Estimated by a model fitted to DFT

According to estimated r²SCAN+rVV10, a monoclinic BaBiO3 (111)/cubic ZrO2 (110) stack has a work of interfacial separation of 1.95 J/m^2.

At the estimated r²SCAN+rVV10 level, a perovskite Ti3AlN (110)/β-W (110) stack shows a work of interfacial separation of 5.31 J/m^2.

At the estimated r²SCAN+rVV10 level, I4/mcm Ta2Ni(101) on F-43m CdS(110) (remark: this method failed a lab check: work of separation) shows a work of interfacial separation of 2.44 J/m^2.

At the estimated r²SCAN+rVV10 level, a MAX-phase Ti2AlN (0001)/hexagonal Dy (0001) stack shows a work of interfacial separation of 3.1 J/m^2.

According to estimated r²SCAN+rVV10, a fcc Au (110)/orthorhombic TiSi (001) stack has a work of interfacial separation of 2.83 J/m^2.

At the estimated r²SCAN+rVV10 level, R-3 MgTiO3(01-12) on Pnma TlAgTe(100) shows a work of interfacial separation of 0.53 J/m^2.

At the estimated r²SCAN+rVV10 level, Fd-3m Ge(111) on Fm-3m KI(100) shows a work of interfacial separation of 0.35 J/m^2.

According to estimated r²SCAN+rVV10, MoN (0001) with a Ru (0001) overlayer (remark: this method has passed no lab check, and failed one on pairs that react) has a work of separation (WoS) of 3.97 J/m^2.

At the estimated r²SCAN+rVV10 level, a L12 CuAu3 (100)/rhombohedral PtTe (0001) stack shows a work of interfacial separation of 1.41 J/m^2.

According to estimated r²SCAN+rVV10, TiAl-terminated Ti3AlC (111) with a Sr (111) overlayer (remark: this method has passed no lab check, and failed one on pairs that react) has a work of separation (WoS) of 1.66 J/m^2.

At the estimated r²SCAN+rVV10 level, Pm-3m ScRh3(110) on Fm-3m YSe(100) shows a work of interfacial separation of 2.68 J/m^2.

At the estimated r²SCAN+rVV10 level, an α-Al (111)/fcc Pt (100) stack shows a work of interfacial separation of 5.33 J/m^2.

At the estimated r²SCAN+rVV10 level, Pb(111) on SiO2(100) (rutile structure) (remark: this method failed a lab check: a work of adhesion's change between two substrates) shows a work of separation (WoS) of 0.37 J/m^2.

According to estimated r²SCAN+rVV10, a tetragonal SrAu2O4 (110)/orthorhombic BaTiO3 (010) stack has a work of interfacial separation of 1.46 J/m^2.

At the estimated r²SCAN+rVV10 level, a β-Mo2N (001)/rock-salt GdSb (100) stack shows a work of interfacial separation of 3.05 J/m^2.

At the estimated r²SCAN+rVV10 level, a hexagonal YGa2 (0001)/tetragonal Hf3Si2 (100) stack shows a work of interfacial separation of 2.92 J/m^2.

According to estimated r²SCAN+rVV10, Sr-terminated SrZrO3 (010) with a Mg (0001) overlayer (remark: this method failed a lab check: a work of adhesion's change between two substrates) has a work of separation (WoS) of 0.74 J/m^2.

According to estimated r²SCAN+rVV10, a cubic CaS (100)/orthorhombic AlO2H (100) stack has a work of interfacial separation of 0.5 J/m^2.

According to estimated r²SCAN+rVV10, Pbcn V2C(110) on Pna21 LiB3O5(100) (remark: this method failed a lab check: work of separation) has a work of interfacial separation of 1.71 J/m^2.

At the estimated r²SCAN+rVV10 level, P2/c YTaO4(001) on Cm AlGa3N4(010) [wurtzite (11-20)] shows a work of interfacial separation of 2.41 J/m^2.

According to estimated r²SCAN+rVV10, C2/m CoGe(110) on Im-3m Ta(110) has a work of interfacial separation of 4.73 J/m^2.

According to estimated r²SCAN+rVV10, a rutile CoF2 (101)/tetragonal BaMoO4 (101) stack has a work of interfacial separation of 0.73 J/m^2.

At the estimated r²SCAN+rVV10 level, Be(0001) on Ti-ended Ti3AlC2(0001) (312 MAX structure) (remark: this method has passed no lab check, and failed one on pairs that react) shows a work of separation (WoS) of 4.28 J/m^2.

According to estimated r²SCAN+rVV10, a fcc Pd (100)/orthorhombic LaScO3 (100) stack (remark: this method failed a lab check: work of separation) has a work of interfacial separation of 1.56 J/m^2.

At the estimated r²SCAN+rVV10 level, P-4m2 Si3Ge(110) [diamond structure (100)] on F-43m GaP(100) shows a work of interfacial separation of 3.48 J/m^2.

According to estimated r²SCAN+rVV10, a TiSi2 (001) (Cmcm)/tetragonal Nb4N5 (001) stack has a work of interfacial separation of 1.92 J/m^2.

According to estimated r²SCAN+rVV10, a rhombohedral BiAlO3 (11-20)/monoclinic Ga2Se3 (010) stack has a work of interfacial separation of 1.13 J/m^2.

At the estimated r²SCAN+rVV10 level, P63/mcm Ti5Si3(10-10) on R-3m Ba3V2O8(0001) (remark: this method failed a lab check: work of separation) shows a work of interfacial separation of 0.91 J/m^2.

At the estimated r²SCAN+rVV10 level, Fm-3m TiN(100) on Pm-3m SrTl(111) shows a work of interfacial separation of 0.96 J/m^2.

At the estimated r²SCAN+rVV10 level, a cubic LaMg2 (111)/hexagonal MoS2 (0001) stack (remark: this method failed a lab check: work of separation) shows a work of interfacial separation of 1.27 J/m^2.

At the estimated r²SCAN+rVV10 level, Sr(111) on SrSnO3(001) (orthorhombic perovskite structure) (remark: this method failed a lab check: a work of adhesion's change between two substrates) shows a work of separation (WoS) of 2.36 J/m^2.

According to estimated r²SCAN+rVV10, a cubic Pd3Sn (100)/pyrite-type CuS2 (100) stack has a work of interfacial separation of 1.93 J/m^2.